Crystal; Space group; Theory; Result
CdBeS2; Pmn2_1, No. 31; ML-HSE06; ε_inf 5.18
AlSb; P63mc; ML-HSE06, on the structure from r2SCAN+rVV10; high-frequency dielectric constant (HSE06) 9.9
MnTaCl6; R-3, No. 148; ML-HSE06, on the structure from r2SCAN+U; ε_inf 3.75
Sr3NiSb2O9; P-3m1, No. 164; ML-HSE06; ε_inf 3.88
NaBa2TcO6; Fm-3m, No. 225; ML-r2SCAN; high-frequency dielectric constant ε∞ (r2SCAN) 4.87
Na2CrSbTe4; P2/m, No. 10; ML-HSE06, on the structure from r2SCAN; ε_inf 11.3
Rb3P6N11; P-1, No. 2; ML-r2SCAN; ε_inf 3.57
Na2PO2N; Cmc2_1, No. 36; ML-HSE06; ε_inf 2.54